{"formula": "amorphous Si/Ti-doped Al2O3 (15 cation % Si and 5 cation % Ti)", "xc": "ML-HSE06", "remark": "a learned potential made the glass", "predicted gap with tail states [eV]": 4.6}
{"formula": "a-Ta-Mg-Y-O (cation ratio Ta:Mg:Y = 62:33:5)", "xc": "ML-r²SCAN", "remark": "a learned potential made the glass", "predicted gap with tail states [eV]": 3.8}
{"formula": "amorphous Si59Ta41 oxynitride with 23% N", "xc": "ML-r²SCAN", "remark": "a learned potential made the glass", "predicted gap with tail states [eV]": 2.6}
{"formula": "amorphous As17S83", "xc": "ML-r2SCAN+D3", "remark": "a learned potential made the glass", "predicted gap without tail states [eV]": 2.3}
{"formula": "amorphous germanium-arsenic-selenium-sulfur (9 at.% Ge, 47 at.% As, 23 at.% Se and 21 at.% S)", "xc": "ML-r2SCAN+D3", "remark": "a learned potential made the glass", "predicted gap without tail states [eV]": 1.7}
{"formula": "amorphous germanium-silicon-arsenic-tellurium (7 at.% Ge, 4 at.% Si, 5 at.% As and 84 at.% Te)", "xc": "ML-HSE06", "remark": "a learned potential made the glass", "predicted gap without tail states [eV]": 1.2}
{"formula": "amorphous gallium-silicon-selenium (8 at.% Ga, 41 at.% Si and 51 at.% Se)", "xc": "ML-r2SCAN+D3", "remark": "a learned potential made the glass", "predicted gap without tail states [eV]": 1.9}
{"formula": "amorphous Al58Si42 oxide", "xc": "ML-HSE06", "remark": "a learned potential made the glass", "predicted gap with tail states [eV]": 5.6}